Surrogate-model predictions

Crystal; Functional; Remark; Interfacial work of separation [J/m^2]
PtTe2 (0001) grown on BaTe (100); ML-predicted r2SCAN+rVV10; this method failed a lab check: work of separation; 0.42
C2/c LuNbO4(110) on P42/mnm SnO2(110); ML-predicted r2SCAN+rVV10; -; 1.17
film of Ir (001) on B-terminated MoB2 (0001); ML-predicted r2SCAN+rVV10; this method has passed no lab check, and failed one on pairs that react; 4.98
Re (10-10) grown on In (110); ML-predicted r2SCAN+rVV10; -; 2.8